Machine-learning estimates, not calculations

ML-estimated r2SCAN+rVV10 predicts that hexagonal nickel antimonide (10-10) on an orthorhombic dicalcium stannide (001) substrate (remark: this method failed a lab check: work of separation) has a work of separation W_sep of 1.45 J/m^2.
ML-estimated r2SCAN+rVV10 predicts that cubic niobium(110) on a cubic LaMg2(111) substrate has a work of separation W_sep of 2.56 J/m^2.